Learned estimates of DFT results for real and hypothetical materials (not calculations):

Within ML-r2SCAN, SrCaAg$_{2}$P$_{2}$ (space group No. 164) is found to have a shear modulus G of 39.5 GPa. Co$_{2}$RuAl (space group No. 225) was studied in ML-r2SCAN, where its shear modulus G equals 98 GPa. Within ML-r2SCAN, Al$_{3}$CuSi$_{3}$Pd$_{4}$ (space group No. 71) is found to have a shear modulus G of 45.7 GPa. TcN2 (space group P4/mbm) was studied in ML-r2SCAN, where its shear modulus G equals 196 GPa. ZrMo$_{3}$C$_{4}$ (space group No. 6) was studied in ML-r2SCAN, where its shear modulus G equals 188 GPa. K2Li3Fe5O10 (space group Pna21) was studied in ML-r2SCAN+U+rVV10, where its shear modulus G equals 30.0 GPa. MgInMoO4 (space group Imma) was studied in ML-r2SCAN+U, where its shear modulus G equals 57 GPa. PdIn$_{5}$ (space group No. 140) was studied in ML-r2SCAN, where its shear modulus G equals 22.5 GPa. Sc$_{5}$HfN$_{5}$ (space group No. 166) was studied in ML-r2SCAN, where its shear modulus G equals 125 GPa. Within ML-r2SCAN, CsNb$_{12}$C$_{6}$O$_{6}$ (space group No. 162) is found to have a shear modulus G of 46.8 GPa. Within ML-r2SCAN, Nb4Fe5 (space group P-3m1) is found to have a shear modulus G of 67 GPa. Zn$_{17}$CuNi$_{5}$ (space group No. 108) was studied in ML-r2SCAN, where its shear modulus G equals 45.0 GPa. Mo$_{2}$NiPt$_{3}$ (space group No. 47) was studied in ML-r2SCAN, where its shear modulus G equals 139 GPa. Within ML-r2SCAN, Sc$_{2}$Zr$_{3}$Ge$_{5}$ (space group No. 63) is found to have a shear modulus G of 68 GPa. Within ML-r2SCAN+rVV10, CsTh$_{4}$TlAs$_{6}$ (space group No. 5) is found to have a shear modulus G of 25.8 GPa. Within ML-r2SCAN, Nb$_{2}$AlAg$_{3}$Se$_{2}$S$_{6}$ (space group No. 14) is found to have a shear modulus G of 10.5 GPa.